Surrogate-model predictions for materials that may not exist.

Calculations on monoclinic YFe₁₀Au₂ [C2/m] with ML-r2SCAN yield a DOS at EF of 0.584 per eV per atom. With ML-r2SCAN, we obtain for orthorhombic Ca₁₂Mn₁₄Mo₂W₇N₃₅ [Pmn2₁] a Js of 0.005 T. With ML-r²SCAN+rVV10 shifted to the HSE06 gap, we obtain for Rb3CuO2 [P41212] an estimated absorption edge offset above Eg of 0.477 eV. Calculations on Ca2Co2Ga3 [C2/m] with ML-r2SCAN yield an elastic stiffness constant C44 of 65.7 GPa. With ML-r2SCAN, we obtain for PtSnSe [P213] (at 300 K) a % of heat-carrying phonon scattering from 4ph processes of 2.88. Calculations on Y2Nb13Al2Ir5 [Pm-3] with ML-r2SCAN yield an average speed of sound of 3.21 km/s. Calculations on monoclinic LiLaS₂ [P2₁/c] with ML-r2SCAN yield a binding energy E_pol of a hole polaron of 83 meV. With ML-r2SCAN, we obtain for tetragonal BaAgRhIn₂ [P4/mmm] a volume-specific absorption cross-section σ_abs/V of a small sphere in H₂O (400–700 nm) of 13.1 μm²/μm³. With ML-r2SCAN, we obtain for tetragonal ZrSc₅Ga₂Co₄ [I4/mcm] a smallest principal Drude plasma energy ħω_p of 1.71 eV. Calculations on tetragonal YScIr₂ [P4/mmm] with ML-r2SCAN yield a Q_LSP (−ε′/ε″) at 633 nm of 0.78. With ML-r2SCAN, we obtain for monoclinic YbAgH₇ [P2₁/m] a heat of formation with spin-orbit effects included of -0.15 eV per atom. With ML-r²SCAN+U, we obtain for monoclinic MnNbMo₃PO₁₂ [Cm] a zone-center wavenumber νLO of the highest longitudinal mode of 1058 1/cm. With ML-r2SCAN, we obtain for monoclinic LaWBO₆ [P2₁] a conduction-band Fröhlich electron–phonon coupling constant of 6.2. With ML-r2SCAN, we obtain for monoclinic SrBaSbF [C2/m] (at a temperature of 300 K) a heat-capacity-weighted mean anharmonic linewidth relative to frequency (%) of 2.82. Calculations on cubic Pd₂CoSb [Fm3̄m] with ML-r2SCAN yield a R(650 nm) of 53.2 %. With ML-r2SCAN, we obtain for orthorhombic MnBrClO₂ [Pnma] (at a temperature of 300 K) a median heat-carrier lifetime of 6.3 ps. With ML-r2SCAN, we obtain for tetragonal CaIrZn₆ [P4/mmm] a N(EF) with SOC of 0.414 per eV per atom. With ML-r2SCAN, we obtain for orthorhombic Pd₆AuAl₅ [Immm] a resistivity × MFP along the best axis of 9.1 ×10⁻¹⁶ Ω m². With ML-r2SCAN, we obtain for monoclinic Zr₃O₃N₂ [C2] a splitting of the top two valence bands of 0.179 eV. With ML-r2SCAN, we obtain for tetragonal Ti₄CoZn [P4/mmm] an elastic stiffness constant C44 of 98.9 GPa. Calculations on tetragonal Ti₅ZnRh₄ [P4/mmm] with ML-r2SCAN yield an elastic stiffness constant C11 of 227 GPa. With ML-HSE06, we obtain for Zn2Al4Si5O18 [Cccm] a below-bandgap Fresnel reflectance of 0.0433. With ML-r2SCAN, we obtain for monoclinic Ca₅Ga₄ [C2/m] a maximum plasma frequency of 3.36 eV. Calculations on tetragonal La₂AuSn₃ [I4/mmm] with ML-r2SCAN yield a width of the hyperbolic frequency range of 0.000 eV.